Estimated by a model fitted to DFT

[ML-HSE] o-hafnia (space group Pca2₁, no. 29), carbon-cobalt pair (C_{O}–Coᵢ) (remark: shallow levels aren't counted): (2-/1-) level relative to the valence band maximum = 5 eV
[surrogate HSE] A-lanthana, calcium-scandium pair (Ca_{La}–Sc_{La}) (remark: shallow levels aren't counted): (0/1+) level relative to the valence band maximum = 0.71 eV
[ML-predicted HSE] α-aluminum oxide (space group R-3c, no. 167), fluorine-nitrogen pair (F_{O}–Nᵢ) (remark: shallow levels aren't counted): (1+/2+) level relative to the valence band maximum = 2.29 eV
[surrogate HSE] 2H-tungsten diselenide (space group P6₃/mmc, no. 194), silver-indium pair (Ag_{W}–In_{W}) (remark: shallow levels aren't counted): acceptor ionization energy (1-/0) = 0.29 eV
[ML-HSE] 4H-silicon carbide, magnesium-nitrogen pair (Mg_{Si}–Nᵢ) (remark: shallow levels aren't counted): acceptor ionization energy (1-/0) = 1.27 eV
[surrogate HSE] β-Ga2O3 (space group C2/m), P on O's site next to Zr on Ga's site (remark: shallow levels aren't counted): (4+/6+) level relative to the valence band maximum = 1.18 eV
[ML-HSE] cubic yttria (space group Ia-3, no. 206), arsenic-titanium pair (As_{Y}–Ti_{Y}) (remark: shallow levels aren't counted): (1+/3+) level relative to the valence band maximum = 2.53 eV
[ML-HSE] 2H-tungsten disulphide (space group P6₃/mmc, no. 194), carbon-sodium pair (C_{S}–Naᵢ) (remark: shallow levels aren't counted): acceptor ionization energy (1-/0) = 0.63 eV
[surrogate HSE] wurtzite gallium(III) nitride (space group P6₃mc, no. 186), iron-molybdenum pair (Fe_{Ga}–Mo_{Ga}) (remark: shallow levels aren't counted): (2+/3+) level relative to the valence band maximum = 0.64 eV
[ML-predicted HSE] beta-silicon nitride, phosphorus-scandium pair (P_{Si}–Sc_{Si}) (remark: shallow levels aren't counted): (2-/0) level relative to the valence band maximum = 4.47 eV
[ML-predicted HSE] tetragonal STO (space group I4/mcm, no. 140), lithium-nitrogen pair (Li_{Ti}–Nᵢ) (remark: shallow levels aren't counted): (4-/3-) level relative to the valence band maximum = 2.45 eV
[estimated HSE] h-boron nitride, arsenic-strontium pair (As_{N}–Sr_{B}) (remark: shallow levels aren't counted): (2-/1-) level relative to the valence band maximum = 5.42 eV
[ML-HSE] cubic gallium(III) arsenide, aluminum-oxygen pair (Al_{Ga}–O_{As}) (remark: shallow levels aren't counted): (1-/1+) level relative to the valence band maximum = 0.89 eV
[estimated HSE] disilicon dinitride oxide (Si₂N₂O) (space group Cmc2₁, no. 36), aluminum-lanthanum pair (Al_{Si}–La_{Si}) (remark: shallow levels aren't counted): (0/1+) level relative to the valence band maximum = 0.46 eV
[estimated HSE] MgO (space group Fm-3m), Be on Mg's site next to interstitial F (remark: shallow levels aren't counted): acceptor ionization energy (1-/0) = 1.44 eV
[ML-HSE] α-germanium, beryllium-vacancy complex (Be_{Ge}–V_{Ge}) (remark: shallow levels aren't counted): acceptor ionization energy (1-/0) = 0.08 eV
[estimated HSE] diamond cubic Si (space group Fd-3m), interstitial C next to interstitial Li (remark: shallow levels aren't counted): (0/1+) level relative to the valence band maximum = 0.52 eV
[estimated HSE] monoclinic zirconium dioxide (space group P2₁/c, no. 14), substitutional titanium impurity at the zirconium site complexed with a vanadium interstitial (remark: shallow levels aren't counted): (0/1+) level relative to the valence band maximum = 3.5 eV
[ML-estimated HSE] zinc-blende gallium(III) phosphide, indium-molybdenum pair (In_{Ga}–Mo_{Ga}) (remark: shallow levels aren't counted): acceptor ionization energy (1-/0) = 1.77 eV
[ML-predicted HSE] CuAu-I ordered InGaAs2 (space group P-4m2), C on As's site next to Li on Ga's site, an ordered alloy (remark: shallow levels aren't counted): (2-/1-) level relative to the valence band maximum = 0.36 eV
[ML-predicted HSE] cubic boron arsenide, chlorine-titanium pair (Cl_{As}–Ti_{B}) (remark: shallow levels aren't counted): (0/1+) level relative to the valence band maximum = 1.2 eV
[ML-HSE] HZO (HfZrO₄) (space group Pc, no. 7), barium-yttrium pair (Ba_{Hf}–Y_{Hf}), compositionally ordered alloy (remark: shallow levels aren't counted): (1+/2+) level relative to the valence band maximum = 0.51 eV
[ML-estimated HSE] rutile stannic oxide (space group P4₂/mnm, no. 136), niobium-nitrogen pair (Nb_{Sn}–Nᵢ) (remark: shallow levels aren't counted): (1+/2+) level relative to the valence band maximum = 1.48 eV
[estimated HSE] rutile titania, indium-lanthanum pair (In_{Ti}–La_{Ti}) (remark: shallow levels aren't counted): (0/1+) level relative to the valence band maximum = 0.33 eV
[ML-estimated HSE] wurtzite AlN (space group P63mc), Fe on Al's site next to Si on N's site (remark: shallow levels aren't counted): (2+/3+) level relative to the valence band maximum = 0.86 eV
[estimated HSE] zinc-blende SiGe (space group F-43m), Ga on Si's site next to interstitial Ni, an ordered alloy (remark: shallow levels aren't counted): acceptor ionization energy (1-/0) = 0.44 eV
[ML-HSE] fluorite cerium dioxide, titanium-vacancy pair (Ti_{Ce}–V_{Ce}) (remark: shallow levels aren't counted): acceptor ionization energy (1-/0) = 1.35 eV
[ML-HSE] zinc-blende ZnS (space group F-43m, no. 216), germanium-oxygen pair (Ge_{Zn}–O_{S}) (remark: shallow levels aren't counted): (0/2+) level relative to the valence band maximum = 1.54 eV
[surrogate HSE] diamond (carbon), vacancy-nitrogen pair (V_{C}–Nᵢ) (remark: shallow levels aren't counted): (2-/1-) level relative to the valence band maximum = 4.64 eV
[ML-HSE] alpha-quartz silicon dioxide (space group P3₂21, no. 154), copper-sodium pair (Cu_{Si}–Na_{Si}) (remark: shallow levels aren't counted): (5-/4-) level relative to the valence band maximum = 5 eV
[ML-HSE] zircon-type ZrSiO₄, beryllium-gallium pair (Be_{Si}–Ga_{O}) (remark: shallow levels aren't counted): (1-/1+) level relative to the valence band maximum = 3.8 eV
[estimated HSE] zinc-blende AlAs (space group F-43m), Ba on Al's site next to interstitial Co (remark: shallow levels aren't counted): (1+/2+) level relative to the valence band maximum = 0.12 eV